These calculated values have been blurred a little, so none is exact

At the approximate HSE06 hybrid DFT level, a gallium–gallium defect pair (Ga_{Zr}–Ga_{Zr}) in monoclinic zirconia shows a pairing energy (> 0 is attractive) for Ga_{Zr}′ + Ga_{Zr}′ ⇌ (Ga_{Zr}-Ga_{Zr})′′ of 0.37 eV.
At the approximate HSE06 hybrid DFT level, La on Hf's site next to Si on Hf's site in HfSiO4 in I41/amd shows a pairing energy (> 0 is attractive) for La_{Hf}′ + Si_{Hf}′ ⇌ (La_{Hf}-Si_{Hf})′′ of 0.33 eV.
At the approximate HSE06 hybrid DFT level, an aluminum–nitrogen defect pair (Al_{Zn}–N_{O}) in zincite (zinc oxide) shows a pairing energy (> 0 is attractive) for EF at midgap of 0.66 eV.
At the approximate HSE06 hybrid DFT level, a nitrogen–sulfur defect pair (N_{Ge}–S_{Ge}) in α-germanium shows a pairing energy (> 0 is attractive) for EF at the VBM of 1.86 eV.